# Estimates from a network trained on simulations for possibly hypothetical materials (not calculations)

When orthorhombic intermetallic La4Pd3Zn (Pmm2) is calculated with ML-r2SCAN, the bare plasma frequency ω_pl is 3.6 eV. We ran ML-r2SCAN on LaScZrO5 (P4mm) and found that its predicted E_gap is 3.7 eV. We ran ML-r2SCAN on ZrO2 with an Al3Ru metal gate (remark: a learned potential made the glass) and found that its work of separation W_sep without relaxation is 2.1 J/m². When monoclinic intermetallic BaMg3Pd2 (C2/m) is calculated with ML-r2SCAN, the shear modulus G is 18 GPa.